Surrogate-model predictions

Calculations on a complex of As substituting for N and Zr substituting for Al at nearest-neighbour separation in wurtzite AlN with ML-predicted HSE06 yield a binding energy (positive if they attract) (As_N(0) + Zr_Al(-1) → As_N–Zr_Al(-1)) of 0.69 eV. With ML-predicted HSE06, we obtain for the B-on-Zn substitution adjacent to the Sn_Zn substitutional defect in wurtzite ZnO (P63mc) a binding energy (Fermi level at the valence band's top) of -0.62 eV. With ML-estimated HSE06, we obtain for a single Cu interstitial and a vacancy left by a missing Ga atom side by side in wurtzite GaN (P63mc) a binding energy associated with v_Ga(0) + Cu_i(+1) → v_Ga–Cu_i(+1) of 2.72 eV. Calculations on Ba on B's site next to In on B's site in h-BN (P63/mmc) with ML-predicted HSE06 yield a neutral binding energy of 0.99 eV. Calculations on migration of interstitial Ge in LiTaO3 (R3c) (rhombohedral, charge 0) with surrogate r2SCAN yield a diffusion barrier of 0.8 eV. With estimated r2SCAN, we obtain for the Zn interstitial in the 0 charge state in ZrO2 (P21/c) (monoclinic) a hopping barrier for long-range diffusion of 2.23 eV. With ML-estimated HSE06, we obtain for a defect pair of vanadium in an interstitial position and iron in an interstitial position in silicon-I a binding energy (positive if they attract) (Fe_i(0) + vanadium_i(+1) → Fe_i–vanadium_i(+1)) of 0.66 eV. With estimated HSE06, we obtain for Ta on Al's site next to interstitial O in alpha-Al2O3 (R-3c) (remark: shallow levels aren't counted) a 0/-1 thermodynamic level (from VBM) of 5.89 eV. Calculations on an interstitial N atom with interstitial K as its nearest neighbour in zinc-blende InP with estimated HSE06 (remark: shallow levels aren't counted) yield a transition level above valence band (+2/+1) of 0.23 eV. With estimated HSE06, we obtain for the 1NN complex of a single Na atom replacing Ga with the Si_P substitutional defect in zinc-blende GaP (F-43m) a charge-neutral pair binding energy of 0.85 eV. With ML-predicted r2SCAN, we obtain for Ge-site Co with an adjacent Ge vacancy carrying total charge -1 in Ge (Fd-3m) (diamond-cubic) a kinetic barrier to long-range diffusion of 1.11 eV. Calculations on Co_i with charge 0 in cuprite Cu2O with surrogate r2SCAN yield a long-range migration barrier of 0.51 eV. Calculations on a nearest-neighbor pair of titanium on the tungsten site and molybdenum substituting for tungsten in bulk 2H-WS2 with ML-predicted HSE06 (remark: shallow levels aren't counted) yield a transition level for -1/-2 relative to the VBM of 0.7 eV. Calculations on S migration by the interstitial mechanism in La2O3 (P-3m1) (hexagonal, charge 0) with surrogate HSE06 yield an activation energy for migration of 1.01 eV. Calculations on F on the O sublattice as a nearest neighbour of interstitial F in beta-Ga2O3 (C2/m) with ML-predicted HSE06 yield an energy released by the reaction F_O(+1) + F_i(-1) → F_O–F_i(0) of 1.17 eV. With ML-estimated HSE06, we obtain for Ca substituting for La in the first coordination shell of one Hf atom in place of a host Al atom in rhombohedral LaAlO3 (R-3c) an energy lowering upon pairing, Ca_La(0) + Hf_Al(+1) → Ca_La–Hf_Al(+1) of 0.15 eV. Calculations on interstitial Co next to interstitial H in Si2N2O (Cmc21) with ML-predicted HSE06 yield a pair binding energy at total charge -2 of -0.2 eV. With surrogate HSE06, we obtain for the V_O defect paired with As occupying one O site at nearest-neighbour distance in alpha-quartz SiO2 (P3221) a complex binding energy with E_F at the valence band's top of -1.39 eV. Calculations on the 1NN complex of B occupying one Ca site with Mo substituting for Ca in fluorite CaF2 with ML-predicted HSE06 (remark: shallow levels aren't counted) yield a depth of the +1/0 level below the CBM of 2.44 eV. Calculations on Te in place of one As atom next to a Co interstitial in cubic GaAs with ML-predicted HSE06 yield a binding energy for Te_As(+1) + Co_i(+1) → Te_As–Co_i(+2) of -0.36 eV. With ML-HSE06, we obtain for a complex of Zr on the C sublattice and the In_C substitutional defect at nearest-neighbour separation in diamond a complex binding energy, In_C(-1) + Zr_C(0) → In_C–Zr_C(-1) of -0.49 eV. Calculations on Li substituting for Mo paired with Sn on the Mo site in 2H-MoS2 with ML-estimated HSE06 (remark: shallow levels aren't counted) yield a ε(-1/-2) above the valence band maximum of 0.53 eV. Calculations on a complex of a chromium atom at an interstitial site and interstitial nickel in bulk 2H-WSe2 with estimated HSE06 yield a binding energy (positive if they attract) (Cr_i(-1) + Ni_i(0) → Cr_i–Ni_i(-1)) of 0.36 eV. With ML-predicted HSE06, we obtain for diffusing La interstitials in charge state +3 in ZnSe (zinc-blende) a migration enthalpy of 1.47 eV. Calculations on Mg migration by the vacancy mechanism in Ag (Fm-3m) (fcc, on Ag's site, paired with a vacancy of Ag) with ML-r2SCAN yield an activation energy for migration of 0.57 eV. With ML-HSE06, we obtain for the first-neighbour pair formed by one Sc atom in place of a host Be atom and a single O interstitial in α-BeO (remark: shallow levels aren't counted) a transition level above valence band (-1/-3) of 8.43 eV. Calculations on Mo substituting for Hf next to interstitial C in monoclinic HfO2 (P21/c) with estimated HSE06 yield a binding energy of the neutral pair of 1.09 eV. With ML-HSE06, we obtain for the Al_Ti-W_Ti pair in anatase TiO2 (remark: shallow levels aren't counted) a (+3/+2) level measured from the valence band maximum of 0.5 eV. Calculations on F on Si's site next to Sb on Si's site in zinc-blende SiGe (F-43m) (an ordered alloy) with surrogate HSE06 yield a binding energy of the pair in charge state 0 of 0.91 eV. With ML-estimated HSE06, we obtain for the first-neighbour pair formed by substitutional S on the O site and the N-on-O substitution in rock-salt MgO (remark: shallow levels aren't counted) a thermodynamic charge transition level (+3/+2) from the valence band of 0.74 eV. With ML-predicted HSE06, we obtain for a complex of magnesium at a tin site and magnesium on the tin site in rutile SnO2 (P42/mnm) a defect-pair binding energy for Mg_Sn(-1) + Mg_Sn(-1) → Mg_Sn–Mg_Sn(-2) of 0.88 eV. Calculations on H at an interstitial site as a nearest neighbour of Li substituting for Si in beta-Si3N4 with ML-estimated HSE06 yield a charge-neutral pair binding energy of 4.99 eV.